These calculated values have been blurred a little, so none is exact.

What does approximate r²SCAN give for the unrelaxed W_sep of Nb3Zn on amorphous ZrO2 (remark: a learned potential made the glass)? about 2.2 J/m².
The predicted unrelaxed work of adhesion for the Mg(0001)/BiOI monolayer junction, using approximate r²SCAN+rVV10, is about 0.52 J/m².
The predicted unrelaxed W_sep for the crystalline TaAlN2/a-HfO2 interface, with 4.5 interfacial O atoms per nm² (remark: a learned potential made the glass), using approximate r²SCAN, is about 4.5 J/m².
In the approximate r²SCAN description of the largely disordered Zn3Ir/a-Al2O3 interface, with 4.5 interfacial O atoms per nm² (remark: a learned potential made the glass), the unrelaxed W_sep is 2.59 J/m².
What does approximate r²SCAN give for the unrelaxed W_sep of BiNi on amorphous HfO2 (remark: a learned potential made the glass)? 0.55 J/m².
We report the approximate r²SCAN unrelaxed W_sep for the crystalline Mo3Ru/a-Al2O3 interface, with 7 interfacial O atoms per nm² (remark: a learned potential made the glass) as 2.25 J/m².
For a system consisting of monolayer SnS on NiAl(110), the approximate r²SCAN+rVV10 unrelaxed work of adhesion is about 0.98 J/m².
Estimated unrelaxed W_sep for the PbZr/a-HfSiO4 interface (remark: a learned potential made the glass) (approximate r²SCAN): about 0.56 J/m².
The unrelaxed work of adhesion obtained with approximate r²SCAN+rVV10 for the Zn(0001)/PtS2 monolayer junction is 0.6 J/m².
